Machine-learning estimates for real and hypothetical materials (not calculations).

Compound; Symmetry; System; Theory; Remark; Result
GaAlAs2; I-42d; Mg on Ga's site; ML-HSE06; further charges may be stable; acceptor ionization energy (0/−1) 0.02 eV
RbCu2VSe2S2; Ama2; -; ML-r2SCAN+D4; -; G 12.5 GPa
UWC2(110) slab; Pnma; -; ML-r2SCAN; -; surface energy per unit area 2.55 J/m^2
LiSr2Ge3; Fddd; -; ML-r2SCAN; -; bulk modulus K 43.3 GPa
ZrSbAs; Cmcm; -; ML-HSE06; -; estimated bandgap energy 0.00 eV
titanium diantimonide/InAlAs2 (001) Schottky junction; -; -; ML-r2SCAN; -; interfacial energy γ 0.82 J/m^2
Zr3AlN; Cmcm; Al_Zr + Zr_Al antisite pair, charge: 0; ML-r2SCAN; -; formation energy of a close antisite pair 3.21 eV
Zr3Ga2Ni5Bi6O23; P212121; -; ML-r2SCAN+U; -; ΔEf -1.96 eV atom⁻¹
K solute in Ni at 400 K; -; -; ML-r2SCAN; -; free energy change per solute atom on segregation from the bulk to grain boundaries -2.03 eV
Sc10SnGe2Te3As8; Immm; -; ML-r2SCAN; -; ΔEf -1.26 eV atom⁻¹
La2O3-SiO2-Ta2O5-MgO glass (molar ratio 29.3:51.7:6.8:12.2); -; -; an ML model of a learned potential; -; ρ_mass 5.01 g/cm³
CsSbO3(001) slab; Pnma; -; ML-r2SCAN; -; valence band maximum below the vacuum level 5.14 eV